Estimated by a model fitted to DFT

Task: estimate the ML-predicted r²SCAN+rVV10 result for Pnma MoGe2(101) on P-3m1 MgBr2(0001) (remark: this method failed a lab check: work of separation).
Answer: separation work 0.4 J/m²

Q: What does ML-predicted r²SCAN+rVV10 give for I-42d CuGaTe2(110) on P213 RuSi(110)?
A: The separation work is 1.6 J/m².

Task: estimate the ML-predicted r²SCAN+rVV10 result for LiTl(100) [Pm-3m] on a Pb3O4(100) [Pbam] substrate (remark: this method failed a lab check: work of separation).
Answer: separation work 2.4 J/m²

Task: estimate the ML-predicted r²SCAN+rVV10 result for ScPd3(111) [Pm-3m] on a MnPt(101) [P4/mmm] substrate.
Answer: separation work 3.8 J/m²

Q: What does ML-predicted r²SCAN+rVV10 give for the Si-terminated Mo3Si(110) (A15 structure)–Rh(111) interface (remark: this method has passed no lab check, and failed one on pairs that react)?
A: The ideal work of separation (W_sep) is 4.7 J/m².

Task: estimate the ML-predicted r²SCAN+rVV10 result for SrHfO3(010) [Pnma] on a LaOBr(001) [P4/nmm] substrate.
Answer: separation work 0.5 J/m²

Q: What does ML-predicted r²SCAN+rVV10 give for Cu(100) [Fm-3m] on an YbHg(100) [Pm-3m] substrate?
A: The separation work is 2.6 J/m².

Q: What does ML-predicted r²SCAN+rVV10 give for BaTiO3(100) [Amm2] on a PtP2(100) [Pa-3] substrate?
A: The separation work is 1.4 J/m².